the InAs/Sn0.125Ge0.875 heterojunction, (001) orientation, at the in-plane lattice constant of GaAs was studied in ML-HSE06 with spin–orbit coupling, where its predicted bandgap of InAs equals 0.346 eV.

GaAs/AlSb on InP(001) was studied in ML-HSE06 with spin–orbit coupling, where its predicted bandgap of GaAs equals 0.62 eV.

Within ML-HSE06 with spin–orbit coupling, the GaSb0.0625As0.9375/GaSb0.4375As0.5625 heterojunction, (001) orientation, at the in-plane lattice constant of GaSb is found to have a predicted bandgap of GaAs0.9375Sb0.0625 of 0.213 eV.

Within ML-HSE06 with spin–orbit coupling, the GaSb0.875As0.125/InAs heterojunction, (001) orientation, at the in-plane lattice constant of GaSb is found to have a predicted bandgap of GaAs0.125Sb0.875 of 0.432 eV.

Within ML-HSE06 with spin–orbit coupling, the GaSb/CdS0.375Se0.5Te0.125 heterojunction, (001) orientation, at the in-plane lattice constant of InP is found to have a predicted bandgap of GaSb of 0.68 eV.

Within ML-HSE06 with spin–orbit coupling, the Ga0.3125Al0.6875As/Ge0.125Si0.875 heterojunction, (001) orientation, at the in-plane lattice constant of Si0.25Ge0.75 is found to have a predicted bandgap of Al0.6875Ga0.3125As of 1.82 eV.

Within ML-HSE06 with spin–orbit coupling, InAs0.1875P0.8125/In0.1875Al0.8125As0.4375Sb0.5625 on InP(001) is found to have a predicted bandgap of InAs0.1875P0.8125 of 1.16 eV.

Within ML-HSE06 with spin–orbit coupling, the Ga0.5625In0.4375As/In0.4375Ga0.5625As0.8125P0.1875 heterojunction, (001) orientation, at the in-plane lattice constant of In0.625Al0.375As is found to have a predicted bandgap of In0.4375Ga0.5625As of 0.541 eV.

Within ML-HSE06 with spin–orbit coupling, the AlSb0.3125As0.6875/GaP0.0625As0.9375 heterojunction, (001) orientation, at the in-plane lattice constant of GaAs is found to have a predicted bandgap of AlAs0.6875Sb0.3125 of 1.31 eV.

In0.75Ga0.25P/InAs0.1875P0.8125 on InP(001) was studied in ML-HSE06 with spin–orbit coupling, where its predicted bandgap of In0.75Ga0.25P equals 1.34 eV.

Within ML-HSE06 with spin–orbit coupling, GaAs0.875P0.125/GaAs0.625P0.375 on In0.0625Ga0.9375As(001) is found to have a predicted bandgap of GaAs0.875P0.125 of 1.34 eV.

Within ML-HSE06 with spin–orbit coupling, the GaSb0.4375As0.5625/GaP0.4375As0.5625 heterojunction, (001) orientation, at the in-plane lattice constant of InP is found to have a predicted bandgap of GaAs0.5625Sb0.4375 of 0.70 eV.

Within ML-HSE06 with spin–orbit coupling, AlSb/In0.8125Ga0.1875Sb on In0.8125Ga0.1875Sb(001) is found to have a predicted bandgap of AlSb of 0.93 eV.

Within ML-HSE06 with spin–orbit coupling, the GaSb0.9375As0.0625/Ga0.75In0.25Sb heterojunction, (001) orientation, at the in-plane lattice constant of GaSb is found to have a predicted bandgap of GaAs0.0625Sb0.9375 of 0.489 eV.

the Ge0.5Si0.5/Si0.28125Ge0.59375Sn0.125 heterojunction, (110) orientation, at the in-plane lattice constant of GaAs was studied in ML-HSE06 with spin–orbit coupling, where its predicted bandgap of Si0.5Ge0.5 equals 0.91 eV.

Within ML-HSE06 with spin–orbit coupling, the Cd0.375Zn0.625Se/InAs0.125P0.5625Sb0.3125 heterojunction, (110) orientation, at the in-plane lattice constant of AlSb is found to have a predicted bandgap of Zn0.625Cd0.375Se of 0.98 eV.

the Ga0.6875In0.3125As/Al0.6875In0.3125P heterojunction, (110) orientation, at the in-plane lattice constant of Ge was studied in ML-HSE06 with spin–orbit coupling, where its predicted bandgap of In0.3125Ga0.6875As equals 0.88 eV.

the GaSb/Al0.6875In0.3125Sb heterojunction, (001) orientation, at the in-plane lattice constant of AlAs0.125Sb0.875 was studied in ML-HSE06 with spin–orbit coupling, where its predicted bandgap of GaSb equals 0.58 eV.

Within ML-HSE06 with spin–orbit coupling, CdTe/Zn0.1875Cd0.8125Te on Zn0.375Cd0.625Te(001) is found to have a predicted bandgap of CdTe of 1.23 eV.

Within ML-HSE06 with spin–orbit coupling, the In0.25Al0.3125Ga0.4375N/Al0.625Ga0.375N heterojunction, (0001) orientation, at the in-plane lattice constant of AlN is found to have a predicted bandgap of In0.25Al0.3125Ga0.4375N of 2.79 eV.

Within ML-HSE06 with spin–orbit coupling, the GaSb/In0.5Al0.5As0.0625P0.9375 heterojunction, (110) orientation, at the in-plane lattice constant of InP is found to have a predicted bandgap of GaSb of 0.500 eV.

Within ML-HSE06 with spin–orbit coupling, the In0.4375Al0.5625As0.25P0.75/In0.25Al0.75As0.3125P0.6875 heterojunction, (001) orientation, at the in-plane lattice constant of GaAs is found to have a predicted bandgap of In0.4375Al0.5625As0.25P0.75 of 2.08 eV.

Si0.28125Ge0.71875/Ge0.875Sn0.125 on GaAs(110) was studied in ML-HSE06 with spin–orbit coupling, where its predicted bandgap of Si0.28125Ge0.71875 equals 0.86 eV.

Within ML-HSE06 with spin–orbit coupling, the ZnO/Ga0.4375Al0.5625N heterojunction, (10−10) orientation, at the in-plane lattice constant of InN is found to have a predicted bandgap of ZnO of 1.13 eV.

Within ML-HSE06 with spin–orbit coupling, Al0.875Ga0.125P0.6875Sb0.3125/AlP on GaAs(001) is found to have a predicted bandgap of Al0.875Ga0.125P0.6875Sb0.3125 of 1.43 eV.

the GaSb0.125As0.875/Ga0.4375Al0.5625As heterojunction, (001) orientation, at the in-plane lattice constant of AlAs0.25P0.75 was studied in ML-HSE06 with spin–orbit coupling, where its predicted bandgap of GaAs0.875Sb0.125 equals 1.13 eV.

Within ML-HSE06 with spin–orbit coupling, the Ge/Ge0.96875Si0.03125 heterojunction, (001) orientation, at the in-plane lattice constant of Si0.25Ge0.75 is found to have a predicted bandgap of Ge of 0.71 eV.

In0.1875Al0.6875Ga0.125P/Si0.75Ge0.25 on Al0.8125Ga0.1875P(110) was studied in ML-HSE06 with spin–orbit coupling, where its predicted bandgap of In0.1875Al0.6875Ga0.125P equals 1.88 eV.

Within ML-HSE06 with spin–orbit coupling, the GaSb0.625As0.375/GaAs heterojunction, (001) orientation, at the in-plane lattice constant of GaAs is found to have a predicted bandgap of GaAs0.375Sb0.625 of 0.69 eV.

Within ML-HSE06 with spin–orbit coupling, the AlSb0.25As0.75/In0.4375Al0.4375Ga0.125As0.8125Sb0.1875 heterojunction, (001) orientation, at the in-plane lattice constant of AlP0.5Sb0.5 is found to have a predicted bandgap of AlAs0.75Sb0.25 of 1.59 eV.

the Cd0.5625Zn0.4375Se/Hg0.6875Cd0.1875Mg0.125S0.875Se0.125 heterojunction, (001) orientation, at the in-plane lattice constant of Zn0.625Cd0.375Se was studied in ML-HSE06 with spin–orbit coupling, where its predicted bandgap of Zn0.4375Cd0.5625Se equals 1.68 eV.

the GaP/Ga0.75Al0.25As heterojunction, (001) orientation, at the in-plane lattice constant of GaP was studied in ML-HSE06 with spin–orbit coupling, where its predicted bandgap of GaP equals 2.22 eV.